Estimates for ideal, clean interfaces

MgIn2S4(100) covered by CaGeN2(001) by surrogate r2SCAN+rVV10 → interface separation energy 1.9 J m⁻²
Bi2TeO6(110) covered by Cd(10-10) by surrogate r2SCAN+rVV10 (remark: this method failed a lab check: work of separation) → interface separation energy 1.5 J m⁻²
Li2AgSb(100) covered by Ti4O5(001) by surrogate r2SCAN+rVV10 (remark: this method failed a lab check: work of separation) → interface separation energy 1.3 J m⁻²
TiTc(110) covered by Ni5Ge3(100) by surrogate r2SCAN+rVV10 → interface separation energy 4.1 J m⁻²
RbAu(110) covered by CaZrO3(010) by surrogate r2SCAN+rVV10 → interface separation energy 0.6 J m⁻²
P4/mmm FeNi(101) on R3m MoS2(0001) by surrogate r2SCAN+rVV10 (remark: this method failed a lab check: work of separation) → interface separation energy 1.3 J m⁻²
Fd-3m ZrW2(110) on Fm-3m Ag(100) by surrogate r2SCAN+rVV10 → interface separation energy 3 J m⁻²
wurtzite CuI(11-20) covered by MgAu(110) by surrogate r2SCAN+rVV10 (remark: this method failed a lab check: work of separation) → interface separation energy 0.7 J m⁻²
Pna21 ZnCl2(010) on Pnnm FeP2(101) by surrogate r2SCAN+rVV10 → interface separation energy 0.7 J m⁻²
CuS2(100) covered by V(110) by surrogate r2SCAN+rVV10 → interface separation energy 5 J m⁻²
AgScO2(01-12) covered by CuAu(001) by surrogate r2SCAN+rVV10 (remark: this method failed a lab check: work of separation) → interface separation energy 1.7 J m⁻²
FeSi(100) covered by NbRu(101) by surrogate r2SCAN+rVV10 (remark: this method failed a lab check: work of separation) → interface separation energy 4.9 J m⁻²